{"compound": "amorphous TeO₂–Ta₂O₅ (84.4 mol% TeO₂, 15.6 mol% Ta₂O₅)", "method": "an ML model of a learned potential", "mass per unit volume [g cm⁻³]": 5.19}
{"compound": "CaInGaO₄", "space_group": "Cmcm", "method": "ML-PBEsol+U", "remark": "without LO-TO splitting", "maximum zone-center phonon frequency (no LO-TO splitting) [1/cm]": 700}